Estimated by a model fitted to DFT

TiO2(001) (anatase type) covered by CuAu(101); surrogate r2SCAN+rVV10 (remark: this method failed a lab check: a work of adhesion's change between two substrates); work of separation W_sep: 0.87 J m⁻²
I41md NbP(101)/P-3m1 SrMg2As2(0001); surrogate r2SCAN+rVV10 (remark: this method failed a lab check: work of separation); work of separation W_sep: 1.24 J m⁻²
V-terminated A15-type V3Si(001) covered by In(101); surrogate r2SCAN+rVV10 (remark: this method has passed no lab check, and failed one on pairs that react); work of separation W_sep: 2.42 J m⁻²
Fm-3m ThO2(111)/F-43m AlP(111)A; surrogate r2SCAN+rVV10; work of separation W_sep: 1.63 J m⁻²
Pm-3m LaPb3(100)/Pnma Nb2C(100); surrogate r2SCAN+rVV10; work of separation W_sep: 2.44 J m⁻²
P42/mnm IrO2(100)/Fd-3m HfMo2(110); surrogate r2SCAN+rVV10; work of separation W_sep: 5.47 J m⁻²
Pm-3m VTc(110)/P-31m Ta2N(10-10); surrogate r2SCAN+rVV10; work of separation W_sep: 4.46 J m⁻²
ZrO2(100) (polar orthorhombic hafnia type) covered by Re(0001); surrogate r2SCAN+rVV10 (remark: this method failed a lab check: a work of adhesion's change between two substrates); work of separation W_sep: 1.82 J m⁻²
Fm-3m Ni(111)/I4/mcm Mo5Si3(110); surrogate r2SCAN+rVV10; work of separation W_sep: 4.31 J m⁻²
R-3m LiPb(11-20)/P63/mmc Os(10-10); surrogate r2SCAN+rVV10; work of separation W_sep: 2.56 J m⁻²
P-6m2 WN(0001)/P213 RuGe(100); surrogate r2SCAN+rVV10 (remark: this method failed a lab check: work of separation); work of separation W_sep: 4.67 J m⁻²
I41/amd TiO2(112)/Fm-3m Rb2S(110); surrogate r2SCAN+rVV10; work of separation W_sep: 0.61 J m⁻²
I-4 Zr3Te(100)/F-43m AlAs(100); surrogate r2SCAN+rVV10 (remark: this method failed a lab check: work of separation); work of separation W_sep: 2.75 J m⁻²
P63/mmc Ti(10-10) on Pm-3m FeRh(110); surrogate r2SCAN+rVV10; work of separation W_sep: 4.27 J m⁻²
anti-rutile-type Ti2N(110) covered by Sr(111); surrogate r2SCAN+rVV10 (remark: this method has passed no lab check, and failed one on pairs that react); work of separation W_sep: 1.62 J m⁻²
P-3m1 Ge2As2Te5(0001) on F-43m CdS(110); surrogate r2SCAN+rVV10; work of separation W_sep: 0.26 J m⁻²